crystal; symmetry; system; theory; remark; result
Ge3Bi6Sb2PtSe20; P21/c, #14; T = 300 K; ML-r²SCAN+rVV10; -; κL (isotopically pure) 0.56 W m⁻¹ K⁻¹
I-42d MgGeAs2 (001) on top of Fm-3m NaCl (100), coincidence cell 2; -; -; ML-r²SCAN+rVV10; this method failed a lab check; interface separation energy 0.25 J/m²
amorphous Ga37S36Te27; -; -; ML-r²SCAN; a learned potential made the glass; static dielectric constant ε0 13.7
La8Nd4Si6S9O21; C2/m, #12; -; ML-r²SCAN; -; high-frequency dielectric constant ε∞ (r2SCAN) 4.68
Fm-3m Pt(100) on Cc Cu2SiS3(010); -; -; ML-r²SCAN+rVV10; this method failed a lab check; interface separation energy 2.51 J/m²
amorphous Te–Si–O (26.7 at.% Te, 6.7 at.% Si and 66.7 at.% O); -; -; ML-r²SCAN; a learned potential made the glass; static dielectric constant ε0 17.6
AgBa7(MoO4)8(OH)7·H2O; P1, #1; -; ML-r²SCAN+U+rVV10; -; bulk modulus B 49.3 GPa
Ca4MgAg5; P4/mmm, #123; -; ML-r²SCAN; -; Drude plasma frequency 5.85 eV